Surrogate-model predictions

Formula & Symmetry & System & Functional & Remark & Acceptor ionization energy (0/-1) [eV] \\
\hline
4H-SiC & P6_3mc & Ba_Si–Bi_Si center & surrogate DFT-HSE06 & shallow levels aren't counted & 1.5 \\